A fitted model's guesses for known or invented materials.

compound & space group & case & method & result \\
\hline
intermetallic KAu2In3(11-21) surface & P6/mmm, no. 191 & - & ML-DFT (r2SCAN) & energy of fluorine adsorption with the regularized-restored SCAN (r²SCAN) functional -1.28 eV \\
Li2MgHg & F-43m & (311) surface & ML-BEEF-vdW, on RPBE's structures & E_ads of CO (BEEF-vdW) -0.61 eV \\
Yb2Zr6V4Sn2Ir5(11-20) surface & R3m, no. 160 & - & ML-DFT (r2SCAN) & energy of hydrogen adsorption with the regularized-restored SCAN (r²SCAN) functional -1.10 eV \\
cerium oxide Ce2O3 & Fddd, no. 70 & (001) slab & ML-RPBE & DFT-RPBE CO adsorption energy -0.52 eV \\
titanium iron phosphide TiFe15P64 & C2, no. 5 & (20-1) slab & ML-RPBE & DFT-RPBE OH adsorption energy -0.32 eV \\
SiIr3O8(001) surface & Immm, no. 71 & - & ML-RPBE & RPBE adsorption energy of Cl -0.49 eV \\
erbium ruthenium gallium germanide Er3Ru2GaGe2 & Cmcm, no. 63 & (001) slab & ML-BEEF-vdW, on RPBE's structures & E_ads of OOH (BEEF-vdW) 1.59 eV \\
Ga2GeSe(110) surface & I-42d, no. 122 & - & an ML model of the study of adsorption in HSE06 (starting from r2SCAN+rVV10's structures) & adsorption energy E_ads of O at the HSE06 level 0.50 eV \\
rhodium aluminum silicide Rh4Al3Si & P4/mmm, no. 123 & (110) slab & ML-BEEF-vdW, on RPBE's structures & O adsorption energy (BEEF-vdW) -0.42 eV \\
intermetallic V5Co(001) surface & Cmmm, no. 65 & - & ML-RPBE & RPBE adsorption energy of H -0.86 eV \\
Ho3AgSn2S9 & Ibam & (121) surface & an ML model of the study of adsorption in HSE06 (starting from r2SCAN's structures) & adsorption energy E_ads of H at the HSE06 level -0.55 eV \\
Li7Fe5O12 & Pbcn & (311) surface & ML-DFT (r2SCAN) & energy of hydrogen adsorption with the regularized-restored SCAN (r²SCAN) functional -1.72 eV \\
intermetallic MgPd3Ga2(11-20) surface & P-3m1, no. 164 & - & an ML model of the study of adsorption in HSE06+D4 (starting from r2SCAN's structures) & H adsorption energy (HSE06+D4) -0.32 eV \\
intermetallic VCo3(0001) surface & P-6m2, no. 187 & - & ML-DFT (r2SCAN) & energy of hydrogen adsorption with the regularized-restored SCAN (r²SCAN) functional -0.87 eV \\
ZnSbNbO6 & Pbcn & (310) surface & ML-RPBE & RPBE adsorption energy of H -0.72 eV \\
intermetallic WIn2(001) surface & Pnma, no. 62 & - & ML-RPBE & DFT-RPBE CO adsorption energy -1.03 eV \\